Rough figures, taken from calculations and perturbed at random

According to approximate HSE06, As on C's site next to Mg on C's site in C (Fd-3m) has a binding energy (positive if they attract) (As_C(+1) + Mg_C(-2) → As_C–Mg_C(-1)) of 2.06 eV. According to approximate HSE06, the 1NN complex of a single Ba atom replacing Hf with Li at an interstitial site in monoclinic HfO2 (remark: the host may rearrange around Ba_Hf–Li_i(+1)) has a +1/-1 charge-state transition energy above the VBM of 0.85 eV. At the approximate HSE06 level, N on O's site next to interstitial Cu in alpha-Al2O3 (R-3c) shows a thermodynamic +1/0 level above the valence band of 4.09 eV. According to approximate HSE06, a nearest-neighbor pair of silicon at a boron site and a magnesium atom occupying a boron site in bulk hexagonal BN (remark: the host may rearrange around Mg_B–Si_B(-1)) has a transition level above valence band (0/-1) of 4.16 eV. According to approximate HSE06, C on the N sublattice and the Ga interstitial side by side in wurtzite GaN has a +2/0 level relative to the VBM of 2.7 eV. At the approximate HSE06 level, Zn substituting for Si next to a Cr atom at an interstitial site in diamond cubic Si (Fd-3m) shows a pair binding energy (Zn_Si(-1) + Cr_i(+1) → Zn_Si–Cr_i(0)) of 1.6 eV. At the approximate HSE06 level, a nearest-neighbor pair of B substituting for C and an Al atom occupying a Si site in 3C-SiC shows a 0/-1 level relative to the VBM of 0.81 eV. According to approximate HSE06, Sn substituting Ti and migrating via a Ti vacancy in the -4 charge state in anatase TiO2 (remark: The r2SCAN search in 96 sites also met a path whose top is at only about 2.1 eV) has a hopping barrier for long-range diffusion (in all three dimensions) of 2.53 eV. At the approximate HSE06 level, P occupying one Te site as a nearest neighbour of a vacancy left by a missing Zn atom in zinc-blende ZnTe (remark: P_Te–v_Zn can rearrange into a lower defect) shows a binding energy (positive if they attract) (between neutral defects) of 0.01 eV. At the approximate HSE06 level, the first-neighbour pair formed by the Sn_In substitutional defect and a single S atom replacing P in zinc-blende InP (F-43m) shows a binding energy for all-neutral constituents of -0.43 eV. According to approximate HSE06, Ca on La's site next to N on O's site in rhombohedral LaAlO3 (remark: the host may rearrange around Ca_La–N_O(+1); the host may rearrange around N_O(+2)) has a charge-conserving binding energy for Ca_La(-1) + N_O(+2) → Ca_La–N_O(+1) of 0.99 eV. According to approximate r2SCAN, W_Au with a neighbouring V_Au in Au (fcc) has a migration barrier (in all three dimensions) of 1.25 eV.